In place of calculations or measurements, all entries below give a machine-learned model's estimate of what the named method would yield. Some random noise has been added.

Here the segregation energy (final minus initial energy as the dopant leaves the semiconductor interior for the best interface site) for S substituting for Ge at the boundary between Ge(001) and a film of amorphous Al0.8Y0.2O1.5 (remark: an idealized interface; a learned potential made the glass) is given by ML-predicted r2SCAN as about -0.87 eV.
In this work, the separation energy per unit area (after relaxation, impurity kept on the side that minimizes the energy) for the RuAl(110)/Re-ended ReB2(0001) (rhenium diboride structure) interface after the addition of Mg at 2/3 monolayer coverage (remark: not checked against measurements) at the ML-predicted r2SCAN level is about 2.5 J/m2.
For a system consisting of one Mg atom in place of a host Si atom at the interface of Si(001) with an overlayer of PdGe (remark: an idealized interface), the ML-predicted r2SCAN interfacial dopant segregation energy is about -2.3 eV.
In ML-predicted r2SCAN+rVV10, the work of separation (relaxed separated slabs minus the joined interface, per unit area, with the impurity on its preferred side) associated with an overlayer of Cu(001) on Al-ended 211 MAX-type V2AlC(0001) with 12.9 atoms of Zr per square nanometre at the buried interface (remark: this method has passed no lab check, and failed one on pairs that react) is 4.1 J/m².
We consider the vanadium interstitial at the interface between amorphous Al0.6Si0.4O1.7 and Si(001) (remark: an idealized interface; a learned potential made the glass), for which the ML-predicted r2SCAN minimum segregation energy (interface minus semiconductor interior, at the most favourable site) is about 0.1 eV.
Note on silicon containing an extra H atom between lattice sites attached to a single PV defect: attachment energy (one extra neutral interstitial joining a neutral cluster, positive if bound) with ML-predicted HSE06 is 2.1 eV.
Using ML-predicted r2SCAN, we find that the segregation energy (energy change on moving the dopant from inside the semiconductor to its most stable interface site) for the Ge-on-Si substitution in the interfacial region of Ba/Si(001) (remark: an idealized interface) is about -0.2 eV.
The ML-predicted r2SCAN functional places the work of separation (relaxed, with the impurity staying on whichever surface gives the lower energy) for Nb2O5(111) (B-type pentoxide structure) covered first with N impurities at 7.9e14 cm⁻² and then with TiN(001) (remark: not checked against measurements) at 0.4 J/m².
Applied to the vacancy-centred AlSbV cluster in germanium, ML-predicted HSE06 gives the overall cluster binding energy (all species neutral, positive when more stable than the fully separated parts) as 2.6 eV.
Q: What is the ML-predicted r2SCAN dopant segregation energy for an interstitial C atom sitting between the Re film and the Si(111) surface (remark: an idealized interface)? A: -1.75 eV.
For Ru(0001)/NbC(001) (rock salt structure) with 2/3 ML of F between film and substrate (remark: not checked against measurements), the work of adhesion (energy per area to part the interface into relaxed surfaces, leaving the impurity where the energy is lower) at the ML-predicted r2SCAN level of theory is 0.9 J/m2.
The pairwise binding energy for cubic BN containing Sn substituting for B and interstitial Ti as nearest neighbours (remark: all defects neutral), according to ML-predicted HSE06, is 0.9 eV.
